Estimated by a model fitted to DFT

Q: What does ML-estimated r²SCAN+rVV10 give for Ba<sub>3</sub>V<sub>2</sub>O<sub>8</sub>(0001) covered by WC(11-20) (remark: this method failed a lab check: work of separation)?
A: The work of separation is 1.53 J/m².

Q: What does ML-estimated r²SCAN+rVV10 give for Fm-3m PtSn2(110) on Pm-3m HoMg(110)?
A: The work of separation is 2.36 J/m².

Task: estimate the ML-estimated r²SCAN+rVV10 result for MgAl<sub>2</sub>Se<sub>4</sub>(0001) covered by RbHoO<sub>2</sub>(0001).
Answer: work of separation 0.2 J/m²

Task: estimate the ML-estimated r²SCAN+rVV10 result for La<sub>2</sub>O<sub>2</sub>Te(103) covered by TaRuSb(110).
Answer: work of separation 1.43 J/m²

Q: What does ML-estimated r²SCAN+rVV10 give for LiF(100) covered by CoPt(001) (remark: this method failed a lab check: work of separation)?
A: The work of separation is 0.88 J/m².

Q: What does ML-estimated r²SCAN+rVV10 give for Sr<sub>3</sub>Sn<sub>2</sub>O<sub>7</sub>(100) covered by PbS(100)?
A: The work of separation is 1.15 J/m².

Q: What does ML-estimated r²SCAN+rVV10 give for YAg(111) covered by Cs(110)?
A: The work of separation is 0.76 J/m².

Q: What does ML-estimated r²SCAN+rVV10 give for NbRh<sub>3</sub>(100) covered by ThIr<sub>5</sub>(0001)?
A: The work of separation is 5.72 J/m².

Task: estimate the ML-estimated r²SCAN+rVV10 result for Pmmn Cu3Al(100) on Pnma NiGe(001).
Answer: work of separation 2.58 J/m²

Q: What does ML-estimated r²SCAN+rVV10 give for CaMg<sub>2</sub>Sb<sub>2</sub>(10-11) covered by TaNi<sub>3</sub>(010) (remark: this method failed a lab check: work of separation)?
A: The work of separation is 2.29 J/m².

Task: estimate the ML-estimated r²SCAN+rVV10 result for Sr<sub>3</sub>As<sub>4</sub>(110) covered by LaRh(010) (remark: this method failed a lab check: work of separation).
Answer: work of separation 1.23 J/m²

Q: What does ML-estimated r²SCAN+rVV10 give for TiIr<sub>3</sub>(100) covered by cubic TaN(100)?
A: The work of separation is 4.64 J/m².

Q: What does ML-estimated r²SCAN+rVV10 give for Nb<sub>3</sub>Te<sub>4</sub>(10-10) covered by ScAs(100)?
A: The work of separation is 0.99 J/m².

Task: estimate the ML-estimated r²SCAN+rVV10 result for P<sub>2</sub>O<sub>5</sub>(100) covered by Cu<sub>15</sub>Si<sub>4</sub>(110) (remark: this method failed a lab check: work of separation).
Answer: work of separation 0.48 J/m²

Task: estimate the ML-estimated r²SCAN+rVV10 result for MgBr<sub>2</sub>(0001) covered by LaSn<sub>3</sub>(100) (remark: this method failed a lab check: work of separation).
Answer: work of separation 0.38 J/m²

Task: estimate the ML-estimated r²SCAN+rVV10 result for Sb<sub>2</sub>Te<sub>3</sub>(0001) covered by RhSi(111) (remark: this method failed a lab check: work of separation).
Answer: work of separation 1.3 J/m²